README: all listed values are machine-learned estimates of what the stated method would give and should not be cited as calculations or measurements. Some random noise has been added.

Evaluating the segregation energy per dopant atom for the Pd interstitial placed at the Mo3Ge-on-Ge(110) interface (remark: an idealized interface) with surrogate r2SCAN gives -1.77 eV.
Next is an interstitial Cl atom where Ti3Cu4 meets Si(110) (remark: an idealized interface), where surrogate r2SCAN puts the interface segregation energy (lowest-energy interface site minus semiconductor bulk site) at -4.0 eV.
For the segregation energy of the C_Si substitutional defect at the interface between ScGe and SiGe(001) (remark: an idealized interface), surrogate r2SCAN yields about -0.2 eV.
In surrogate r2SCAN, the bulk-to-interface segregation energy associated with a single Zn atom replacing Si at the interface that Si(001) forms with Sr (remark: an idealized interface) is -2.0 eV.
For a system consisting of amorphous Lu2O3 on Ge(001) with interstitial Ru at the interface (remark: an idealized interface; a learned potential made the glass), the surrogate r2SCAN segregation energy is -0.3 eV.
Question: For an interstitial Cl atom at the interface that Ge(110) forms with FeGe (remark: an idealized interface), what is the interfacial segregation energy (energy at the preferred interface site, taking the semiconductor interior as zero) in surrogate r2SCAN? Answer: about -3.1 eV.
In the case of the Mn interstitial where Re meets Si(001) (remark: an idealized interface), the segregation energy from surrogate r2SCAN is about -3.1 eV.
Within the surrogate r2SCAN approximation, the segregation energy (negative when the best interface site is more stable than a site inside the semiconductor) for the Bi_Si substitutional defect where Ir meets Si(110) (remark: an idealized interface) takes the value -0.95 eV.
For reference, the surrogate r2SCAN interface segregation energy (referenced to the dopant inside the semiconductor, negative if the best interface site attracts it) for one Na atom in an interstitial position where Pd5In3 meets Si(111) (remark: an idealized interface) is -2.28 eV.
Property: energy of segregation (dopant at the optimal interface site minus dopant in the semiconductor); system: an interstitial Cl atom at the interface that Ge(001) forms with Tl (hcp) (remark: an idealized interface); surrogate r2SCAN value: -2.9 eV.
The interface segregation energy (lowest-energy interface site minus semiconductor bulk site) obtained with surrogate r2SCAN for Ni at an interstitial site at the boundary between Si(111) and a film of Cr (remark: an idealized interface) is -1.9 eV.
